Surrogate-model predictions

At the surrogate r²SCAN+rVV10 level, Fd-3m ZrW2(111) on R-3m MgB9N(0001) (remark: this method failed a lab check: work of separation) shows a work of separation W_sep of 6.1 J m⁻².
According to surrogate r²SCAN+rVV10, the L12 VRh3 (100)/stannite Ag2ZnSnS4 (103) interface (remark: this method failed a lab check: work of separation) has a work of separation W_sep of 3.2 J m⁻².